## V$_{2}$O$_{5}$ [Pmmn]
ML-r²SCAN results
hole eff. mass: 2.98 m0

## ScTlSe$_{4}$ [I$\bar{4}$]
ML-r²SCAN+rVV10 results
modulus of rigidity: 9.6 GPa